formula & method & remark & ideal work of separation (W$_{sep}$) [J m-2] \\
\hline
tetragonal MgF$_{2}$ (110)/cubic LiBr (100) junction & ML-r2SCAN+rVV10 & this method failed a lab check & 0.38 \\
P6/mmm TaB2(0001) on I-42d CuInTe2(110), fit 2 & ML-r2SCAN+rVV10 & this method failed a lab check & 2.41 \\